Estimated by a model fitted to DFT

* B-terminated ScB2 (11−21)–CuZn (110) interface: ML-predicted r²SCAN+rVV10 (remark: this method has passed no lab check, and failed one on pairs that react) work of separation 3.2 J m⁻²
* corundum-structured Ga2O3 (0001)–CuPd (110) interface: ML-predicted r²SCAN+rVV10 (remark: this method failed a lab check: a work of adhesion's change between two substrates) work of separation 1.5 J m⁻²